Approximate values from a learned model for possibly hypothetical materials (not first-principles results).

[ML-r²SCAN] Ca3Ac3YO12 [R-3]: longitudinal sound velocity = 5.35 km s⁻¹
[ML-r²SCAN] TaTi3S3 [P2_1/c, #14]: longitudinal sound velocity = 5.91 km s⁻¹
[ML-r²SCAN] AgNiRhF6 [C2/c, #15]: longitudinal sound velocity = 3.78 km s⁻¹
[ML-r²SCAN] Ca3As4 [Immm, #71]: longitudinal sound velocity = 4.75 km s⁻¹
[ML-r²SCAN] Ba2CoPtMg4 [Amm2, #38]: longitudinal sound velocity = 3.48 km s⁻¹
[ML-r²SCAN] ZnWAg [I4/mmm, #139]: longitudinal sound velocity = 4.29 km s⁻¹
[ML-r²SCAN] Ta2Ru5B2As [P4/mbm, #127]: longitudinal sound velocity = 6.35 km s⁻¹
[ML-r²SCAN] U4NiGa12 [Im-3m]: longitudinal sound velocity = 4.46 km s⁻¹
[ML-r²SCAN] Rh3PdAg4 [I4/mmm]: longitudinal sound velocity = 4.47 km s⁻¹
[ML-r2SCAN+rVV10] bismuth selenobromide [Pnma, #62]: longitudinal sound velocity = 2.40 km s⁻¹
[ML-r²SCAN] Ta2IrAu [P4/mmm, #123]: longitudinal sound velocity = 4.49 km s⁻¹
[ML-r²SCAN] ZnMgSc2F10 [I4/mmm, #139]: longitudinal sound velocity = 7.04 km s⁻¹
[ML-r²SCAN] Ga2Cu3 [P4/nmm]: longitudinal sound velocity = 4.57 km s⁻¹
[ML-r²SCAN] Ta4MoCo [P4/mmm, #123]: longitudinal sound velocity = 4.67 km s⁻¹
[ML-r²SCAN] YNb2Ga3N7 [Pm, #6]: longitudinal sound velocity = 7.02 km s⁻¹
[ML-r2SCAN+rVV10] RbSrSb2As2 [Pm]: longitudinal sound velocity = 3.23 km s⁻¹
[ML-r²SCAN] Y6Mg2ON [Fm-3m]: longitudinal sound velocity = 5.80 km s⁻¹
[ML-r²SCAN] Pd4AgAu2 [Pmmn, #59]: longitudinal sound velocity = 3.99 km s⁻¹
[ML-r²SCAN] Bi2PbO5 [C2/c, #15]: longitudinal sound velocity = 3.58 km s⁻¹
[ML-r²SCAN] Y3IrAl3SnP [P-6, #174]: longitudinal sound velocity = 5.35 km s⁻¹
[ML-r²SCAN] Ca5Nb20Ag3Au2 [Cmcm, #63]: longitudinal sound velocity = 4.39 km s⁻¹
[ML-r²SCAN] VZrNi2Ge2 [P-3m1]: longitudinal sound velocity = 6.03 km s⁻¹
[ML-r²SCAN] Mn7Ga6Pt18Se3 [P6_3mc, #186]: longitudinal sound velocity = 3.98 km s⁻¹
[ML-r2SCAN+rVV10] Ag2HfSe3 [C2/m, #12]: longitudinal sound velocity = 3.11 km s⁻¹